Surrogate-model predictions

Compound	Theory	Remark	Work of separation [J/m²]
CrSi2-type TaGe₂(101̄1) grown on monoclinic Nb₆C₅(021)	ML-r2SCAN+rVV10	-	2.99
cubic VH₂(110) grown on monoclinic XeF₄(102̄)	ML-r2SCAN+rVV10	this method failed a lab check: work of separation	4.38
cubic Laves phase MgCu₂(100) grown on monoclinic TaTe₂(201̄)	ML-r2SCAN+rVV10	-	1.2
P63/mmc Nb2AlC(0001) on R-3m Ba3V2O8(0001)	ML-r2SCAN+rVV10	this method failed a lab check: work of separation	0.38
orthorhombic PdSi(011) grown on trigonal SiO₂(101̄0)	ML-r2SCAN+rVV10	this method failed a lab check: work of separation	2.54
rhombohedral Sr₃P₂O₈(011̄2) grown on rhombohedral LaAlO₃(101̄4)	ML-r2SCAN+rVV10	-	1.25
hexagonal NdGa₂(0001) grown on ζ-Fe2N-type W₂C(101)	ML-r2SCAN+rVV10	-	3.83
hexagonal NbSi₂(101̄0) grown on cubic MgAu(100)	ML-r2SCAN+rVV10	-	2.49
orthorhombic perovskite YScO₃(100) grown on TiO₂(112) [I4₁/amd]	ML-r2SCAN+rVV10	-	1.77
Fm-3m Co2MnAl(100) on Fm-3m Ag(111)	ML-r2SCAN+rVV10	-	2.77
orthorhombic CoGe₂(201) grown on tetragonal Pd₄S(100)	ML-r2SCAN+rVV10	-	3.18
Pm-3m NdHg(111) on Pnma GdAlO3(110)	ML-r2SCAN+rVV10	this method failed a lab check: work of separation	1.89
Na(110)–Ta-ended Ta₂AlC(0001) (211 MAX structure) interface	ML-r2SCAN+rVV10	this method has passed no lab check, and failed one on pairs that react	1.48
face-centered cubic Pd(110) grown on triclinic In₄Sn₃O₁₂(001)	ML-r2SCAN+rVV10	this method failed a lab check: work of separation	1.94
hexagonal C(0001) grown on rhombohedral Sr₃P₂O₈(0001)	ML-r2SCAN+rVV10	this method failed a lab check: work of separation	0.36
trigonal Ti₃O(101̄1) grown on TiO₂(112) [I4₁/amd]	ML-r2SCAN+rVV10	this method failed a lab check: work of separation	2.72
tetragonal BaNb₄O₆(001) grown on rhombohedral Ti₈C₅(011̄2)	ML-r2SCAN+rVV10	-	3.49
orthorhombic SnS(100) grown on β-TeO₃(011̄2)	ML-r2SCAN+rVV10	-	1.72
orthorhombic TiGe₂(010) grown on tetragonal TaP(101)	ML-r2SCAN+rVV10	-	2.61
Sr(001) on NbN(001) (rock salt structure)	ML-r2SCAN+rVV10	this method has passed no lab check, and failed one on pairs that react	1.17
Pm-3m YB6(110) on I4/m Nb5Te4(100)	ML-r2SCAN+rVV10	-	0.59
fcc Cu(110) grown on hexagonal Y₅Ge₃(101̄0)	ML-r2SCAN+rVV10	-	3.01
Re(0001)–NiSi(011) (MnP structure) interface	ML-r2SCAN+rVV10	this method has passed no lab check, and failed one on pairs that react	4.07
cubic V₃Si(100) grown on tetragonal SnO₂(110)	ML-r2SCAN+rVV10	this method failed a lab check: work of separation	2.91